Estimated by a model fitted to DFT

Task: estimate the estimated r²SCAN+rVV10 result for orthorhombic NiGe(101) grown on hexagonal Tb(10-10).
Answer: work of separation per unit area 3.39 J/m2

Task: estimate the estimated r²SCAN+rVV10 result for P-6m2 ZrTe(10-11) on I-4 Ti3Ge(101).
Answer: work of separation per unit area 3 J/m2

Q: What does estimated r²SCAN+rVV10 give for Ce(111) on ZrO2(110) (polar orthorhombic hafnia structure) (remark: this method failed a lab check: a work of adhesion's change between two substrates)?
A: The interface separation energy is 2.05 J/m2.

Task: estimate the estimated r²SCAN+rVV10 result for Fm-3m AcH2(111) on P63/mcm Y5Ge3(0001).
Answer: work of separation per unit area 1.45 J/m2

Task: estimate the estimated r²SCAN+rVV10 result for tetragonal Gd2BiO2(101) grown on orthorhombic HfSi2(001).
Answer: work of separation per unit area 1.48 J/m2

Q: What does estimated r²SCAN+rVV10 give for hexagonal Dy(10-10) grown on tetragonal Hf5Te4(110)?
A: The work of separation per unit area is 1.69 J/m2.

Q: What does estimated r²SCAN+rVV10 give for cubic HfO2(111) grown on rhombohedral RbYS2(10-14)?
A: The work of separation per unit area is 0.83 J/m2.

Task: estimate the estimated r²SCAN+rVV10 result for cubic Mo(111) grown on tetragonal MoSi2(001).
Answer: work of separation per unit area 4.45 J/m2

Task: estimate the estimated r²SCAN+rVV10 result for tetragonal MnPd(110) grown on tetragonal Pt2Si(112).
Answer: work of separation per unit area 3.26 J/m2

Q: What does estimated r²SCAN+rVV10 give for TaN(10-10) [P-62m] grown on orthorhombic ZrO2(210) (remark: this method failed a lab check: work of separation)?
A: The work of separation per unit area is 3.16 J/m2.

Task: estimate the estimated r²SCAN+rVV10 result for Ga(010) on VB(111) (CrB structure) (remark: this method has passed no lab check, and failed one on pairs that react).
Answer: interface separation energy 2.72 J/m2

Q: What does estimated r²SCAN+rVV10 give for P21/m TaS3(10-2) on P-3m1 NiTe2(0001)?
A: The work of separation per unit area is 0.23 J/m2.

Task: estimate the estimated r²SCAN+rVV10 result for tetragonal CoPt(001) grown on cubic FeNi3(100).
Answer: work of separation per unit area 4.94 J/m2

Task: estimate the estimated r²SCAN+rVV10 result for orthorhombic ZrSi(010) grown on tetragonal Cu2HgGeS4(110) (remark: this method failed a lab check: work of separation).
Answer: work of separation per unit area 1.5 J/m2

Q: What does estimated r²SCAN+rVV10 give for P63/mcm Zr5Si3(10-10) on Fm-3m Rh2P(110)?
A: The work of separation per unit area is 4.04 J/m2.

Task: estimate the estimated r²SCAN+rVV10 result for hexagonal Os(0001) grown on tetragonal CuAl2(110).
Answer: work of separation per unit area 4.9 J/m2

Q: What does estimated r²SCAN+rVV10 give for CdF2(110) (fluorite structure) covered by Ag(111) (remark: this method failed a lab check: a work of adhesion's change between two substrates)?
A: The interface separation energy is 0.91 J/m2.

Q: What does estimated r²SCAN+rVV10 give for Pm-3m SrTiO3(110) on Pnnm PtO2(010)?
A: The work of separation per unit area is 2.08 J/m2.

Q: What does estimated r²SCAN+rVV10 give for C2/m Ca3V2O8(11-2) on Pmc21 InGaN2(110) [wurtzite (10-10)]?
A: The work of separation per unit area is 1.11 J/m2.

Task: estimate the estimated r²SCAN+rVV10 result for hexagonal SrIn2P2(0001) grown on trigonal La2O2S(0001).
Answer: work of separation per unit area 0.81 J/m2

Task: estimate the estimated r²SCAN+rVV10 result for cubic NbRh3(100) grown on cubic IrAs3(100) (remark: this method failed a lab check: work of separation).
Answer: work of separation per unit area 3.31 J/m2

Task: estimate the estimated r²SCAN+rVV10 result for Pm-3m YZn(100) on P63/mmc Cr2AlC(0001).
Answer: work of separation per unit area 3.8 J/m2

Q: What does estimated r²SCAN+rVV10 give for hexagonal K3P(10-10) grown on hexagonal Al5C3N(0001)?
A: The work of separation per unit area is 0.35 J/m2.

Task: estimate the estimated r²SCAN+rVV10 result for tetragonal Co2B(101) grown on cubic Mg2Sn(111) (remark: this method failed a lab check: work of separation).
Answer: work of separation per unit area 1.75 J/m2

Task: estimate the estimated r²SCAN+rVV10 result for cubic Cu(110) grown on hexagonal Be(0001).
Answer: work of separation per unit area 3.15 J/m2

Q: What does estimated r²SCAN+rVV10 give for Co(0001) on Ta2O5(110) (B-type pentoxide structure) (remark: this method failed a lab check: a work of adhesion's change between two substrates)?
A: The interface separation energy is 1.24 J/m2.

Q: What does estimated r²SCAN+rVV10 give for Pmmn Cu3Sn(100) on Pm-3m ScRh3(111)?
A: The work of separation per unit area is 3.61 J/m2.

Task: estimate the estimated r²SCAN+rVV10 result for hexagonal Hf2S(0001) grown on hexagonal Cr2AlC(0001).
Answer: work of separation per unit area 4.75 J/m2

Q: What does estimated r²SCAN+rVV10 give for cubic V3Sb(110) grown on tetragonal Sr4As2O(001) (remark: this method failed a lab check: work of separation)?
A: The work of separation per unit area is 1.79 J/m2.

Q: What does estimated r²SCAN+rVV10 give for tetragonal Sr2Nb5O9(001) grown on cubic AgSbF6(100) (remark: this method failed a lab check: work of separation)?
A: The work of separation per unit area is 2.89 J/m2.

Task: estimate the estimated r²SCAN+rVV10 result for hexagonal WSe2(0001) grown on tetragonal InGaAs2(100) [zincblende (110)].
Answer: work of separation per unit area 0.3 J/m2

Q: What does estimated r²SCAN+rVV10 give for Sc2Si2O7(110) (thortveitite structure) covered by Sc(0001) (remark: this method failed a lab check: a work of adhesion's change between two substrates)?
A: The interface separation energy is 1.59 J/m2.